Estimates, from a fitted model

Columns: ML-estimated thermal conductivity κ [W/(cm K)]; ML-estimated compression modulus [GPa]; ML-estimated Debye temperature Θ_D [kelvin]; ML-estimated mean atomic volume [Å³]; ML-estimated Knoop hardness [GPa]
YInYbLuSi4O14: 0.0401, 156, 505, 12.6, 11.0
Y2ZnS4 (Fd-3m): 0.0288, 74, 314, 23, 3.67
monoclinic InCs6Sb3 (P21/m): 0.00454, 15.4, 111, 45, 0.98
tetragonal SmLi0.1Ag0.9Sb2 (P4/nmm): 0.128, 68, 231, 25, 2.19
ZrP1.65S0.35: 0.095, 139, 478, 17.2, 7.2
CdCr1.85Al0.15Se4 (Fd-3m): 0.0267, 79, 234, 22, 3.12
LaTlSe2: 0.0107, 35.7, 171, 31, 1.32
NiTa2S6: 0.084, 53, 261, 18.9, 3.37
cubic Cd2Ge (Fm-3m): 0.176, 59, 230, 23, 2.13
HfSr2O4: 0.0299, 129, 439, 14.9, 7.0
cubic CuCo1.5Sn0.5S4 (Fd-3m): 0.0267, 97, 345, 16.6, 4.54
FeY2Nd6Se9S4: 0.0089, 69, 247, 24, 2.81
La2Al6CO14: 0.0292, 136, 562, 11.4, 8.7
Zr5P4O20: 0.078, 156, 598, 12.3, 10.3
Cu2TiTa4SiTe7: 0.0136, 56, 185, 24, 3.12
Ba1.9Sr0.1ZnO3: 0.0127, 85, 308, 17.5, 4.43